ML-r2SCAN+rVV10 predicts that Ac₂Ir₂LaSr in C2, #5 has a net magnetization of 0.001 μB per atom.
ML-HSE06 predicts that Be₃Cu₂Se₇Zn₃ in P2₁, #4 has a net magnetization of 0.000 μB per atom.